Machine-learning estimates for known or invented materials.

| Crystal | Method | Remark | Predicted Tauc gap [eV] |
|---|---|---|---|
| NbAlLiOx glass (Nb:Al:Li = 60:25:15) | ML-r²SCAN with HSE06's shift | a learned potential made the glass; this method failed a lab check | 4.3 |